Estimated by a model fitted to DFT

cubic In2O3, Mn on In's site next to P on O's site by surrogate HSE06 => binding energy for E_F pinned at mid-gap 0.88 eV
wurtzite GaN [P63mc], Na on Ga's site next to W on Ga's site by surrogate HSE06 => binding energy (positive if they attract) (Fermi level at mid-gap) 2.57 eV
monoclinic HfO2, Al_Hf-Fe_Hf complex by estimated HSE06 => binding energy of the +1 complex 0.55 eV
β-Si3N4, Ga_Si-Na_Si complex by ML-predicted HSE06 (remark: shallow levels aren't counted) => energy of the 0/-1 transition above the valence band top 1.04 eV
zinc-blende GaSb, Co_int in charge state 0 by ML-estimated HSE06 => diffusion barrier 0.26 eV
diamond cubic Si, Li interstitial beside substitutional Na on the Si sublattice by surrogate HSE06 => binding energy (positive if they attract) (Na_Si(-1) + Li_i(+1) + e⁻ → Na_Si–Li_i(-1)) 0.91 eV
InGaZnO4 [P2/m], F_O-Zr_Zn complex, an ordered alloy by estimated HSE06 => pair binding energy (F_O(+1) + Zr_Zn(+2) + 2 e⁻ → F_O–Zr_Zn(+1)) -0.66 eV
rutile TiO2 [P42/mnm], first-neighbour pair formed by an interstitial Cr atom and one Ni atom in an interstitial position by surrogate HSE06 => pair binding energy at total charge 0 0.37 eV